At the ML model of a learned potential level, amorphous Ge51Ga15Te34 shows a density of 5.12 g/cm³.